Machine-learning estimates, not calculations

Calculations on a film of TbTe(100) on Co2B(110) with ML-predicted r2SCAN+rVV10 yield an ideal work of separation of 2.48 J/m^2.
Calculations on Pm-3m VTc(110) on Imm2 Cu2SnTe3(010) with ML-predicted r2SCAN+rVV10 yield an ideal work of separation of 2.23 J/m^2.
Calculations on the CuAu(101)–TiSi(001) (FeB structure) interface with ML-predicted r2SCAN+rVV10 (remark: this method has passed no lab check, and failed one on pairs that react) yield an ideal work of separation of 2.79 J/m^2.
Calculations on a film of SrNbO3(100) on ZnGa2O4(110) with ML-predicted r2SCAN+rVV10 (remark: this method failed a lab check: work of separation) yield an ideal work of separation of 2.5 J/m^2.
Calculations on a film of RbI(110) on TiPtGe(110) with ML-predicted r2SCAN+rVV10 yield an ideal work of separation of 0.73 J/m^2.
With ML-predicted r2SCAN+rVV10, we obtain for a film of WB(112) on XeF3(11-1) (remark: this method failed a lab check: work of separation) an ideal work of separation of 4.81 J/m^2.
With ML-predicted r2SCAN+rVV10, we obtain for Pm-3m FeRh(100) on F-43m InAs(100) (remark: this method failed a lab check: work of separation) an ideal work of separation of 2.42 J/m^2.
With ML-predicted r2SCAN+rVV10, we obtain for a film of MnPt(001) on InSe(0001) (P6_3/mmc) (remark: this method failed a lab check: work of separation) an ideal work of separation of 1.21 J/m^2.
With ML-predicted r2SCAN+rVV10, we obtain for a film of Sr2Ru3O10(100) on TaO2(101) an ideal work of separation of 3.31 J/m^2.
Calculations on a film of PdHg(101) on Zr(10-11) with ML-predicted r2SCAN+rVV10 yield an ideal work of separation of 3.15 J/m^2.
Calculations on a film of hexagonal YSi2(10-11) on LiNbO3(11-20) with ML-predicted r2SCAN+rVV10 (remark: this method failed a lab check: work of separation) yield an ideal work of separation of 1.13 J/m^2.
With ML-predicted r2SCAN+rVV10, we obtain for K(110) on Li2O(111) (antifluorite structure) (remark: this method failed a lab check: a work of adhesion's change between two substrates) an ideal work of separation of 0.2 J/m^2.
With ML-predicted r2SCAN+rVV10, we obtain for a film of PbF2(111) on rhombohedral MoS2(0001) an ideal work of separation of 0.3 J/m^2.
With ML-predicted r2SCAN+rVV10, we obtain for Ccce AuSn4(010) on Fm-3m Cu(111) an ideal work of separation of 1.94 J/m^2.
With ML-predicted r2SCAN+rVV10, we obtain for a film of BaSnF6(10-10) on SrN2O6(100) an ideal work of separation of 0.58 J/m^2.
With ML-predicted r2SCAN+rVV10, we obtain for a film of In(001) on hexagonal La(0001) an ideal work of separation of 2.05 J/m^2.